ML-r2SCAN+U and HSE06 gives Ba4 O8 Ru1 W1 (Cmmm) a high-frequency relative permittivity of 4.8.
ML-DFT-HSE06 gives Gd1 I6 Tl3 (C2) a high-frequency relative permittivity of 4.6.
ML-DFT-r2SCAN gives O5 Sr3 Zn2 (Cmcm) a high-frequency relative permittivity of 3.9.
ML-DFT-r2SCAN gives O3 Sn1 Zr1 (P4mm) a high-frequency relative permittivity of 5.7.
ML-DFT-HSE06 predicts that Ag3 Gd6 Rb2 Te12 Tl1 (P2₁) has a high-frequency relative permittivity of 7.7.
ML-DFT-r2SCAN gives Bi8 F6 Ti1 (P4/nmm) a high-frequency relative permittivity of 12.
ML-DFT-r2SCAN gives Ga7 Gd24 O48 Y1 (Cm) a high-frequency relative permittivity of 4.0.
ML-DFT-r2SCAN predicts that SrMg14ZnO16 (P4/mmm) has a high-frequency relative permittivity of 3.2.
ML-r2SCAN and r2SCAN+rVV10 predicts that Li2 Mg1 Sb2 Zn1 (P4̄m2) has a high-frequency relative permittivity of 10.
ML-r2SCANh gives KSmMo2O8 (I-4) a high-frequency relative permittivity of 3.7.
ML-DFT-HSE06 predicts that Li11 Na1 P4 (Pm3̄m) has a high-frequency relative permittivity of 6.3.
ML-DFT-r2SCAN predicts that Br5 Cs1 Rb2 Zn1 (I4/mcm) has a high-frequency dielectric constant ε_∞ (r2SCAN) of 2.8.
ML-DFT-HSE06 gives Ge2 P2 Zn1 (C2) a high-frequency relative permittivity of 12.
ML-r2SCAN and r2SCAN+rVV10 gives As2 K2 Sn1 (Ibam) a high-frequency relative permittivity of 6.2.
ML-DFT-r2SCAN predicts that Cd4 Se15 Zn12 (I4̄3m) has a high-frequency relative permittivity of 6.6.
ML-DFT-r2SCAN predicts that Ba1 Mn1 O6 Sr1 Te1 (F4̄3m) has a high-frequency relative permittivity of 4.3.